These calculated values have been blurred a little, so none is exact.

Checked the approximate r²SCAN (VASP, on a learned potential's structure, coarse mesh) segregation energy per defect for a (10-11) grain boundary in Ru with O substituted at the small-volume site and got about -1.52 eV.
According to approximate r²SCAN+rVV10 with HSE06 band edges, the hole barrier from the lower sheet into the upper for monolayer PtTeSe stacked on monolayer GaSe (remark: this method failed a lab check: barrier for holes) equals about -0.72 eV.
For Te replacing Ge or Si at the interface between Si<sub>0.75</sub>Ge<sub>0.25</sub> and the Si(001) substrate (1.69×10¹⁴ per cm²) (remark: the alloy is an ordered stand-in), the segregation energy (from the interior of Si0.75Ge0.25) expected from approximate HSE06 hybrid DFT is about -0.01 eV.
The approximate HSE06 hybrid DFT number for the metastable transition level below conduction band (-1/-2) of Zr on Hf's site next to interstitial O in HfO2 (Pca21) is 4.3 eV.
Note that the approximate HSE06 hybrid DFT transition level above valence band (+2/+1) for the carbon self-interstitial neighboring phosphorus at a substitutional site in diamond (carbon) (remark: P_C–C_i(+1) is lower with its parts further apart) is about -0.2 eV.
Our approximate r2SCAN meta-GGA estimate of the transition level above valence band (0/-1) for substitutional titanium on the hafnium site neighboring substitutional aluminum on the hafnium site in monoclinic hafnia is about 0.76 eV.
We consider ferroelectric orthorhombic HfO<sub>2</sub>(210) with an orthorhombic TlAgTe(101) overlayer, for which the approximate r²SCAN+rVV10 with HSE06 band edges conduction offset (film less substrate) is about -1.9 eV.
The segregation energy from the bulk for the P-on-Ge defect in atomic layer 2 (site 1, next to 4 Ge atoms) of the Ge/amorphous Ni<sub>0.50</sub>Ge<sub>0.50</sub> junction, sample 3, according to approximate r²SCAN (VASP, relaxed), is -0.49 eV.
With the approximate r2SCAN meta-GGA functional, the migration barrier (along [0 0 1]) for interstitial chromium (Cr<sub>i</sub>) diffusion in α-quartz germania (q = +3, unpaired electrons: 3) works out to 0.9 eV.
The valence offset (film less substrate) for hexagonal ZnO(11-20) with a trigonal MgBe<sub>2</sub>N<sub>2</sub>(0001) overlayer, according to approximate r²SCAN+rVV10 with HSE06 band edges, is about 1.2 eV.
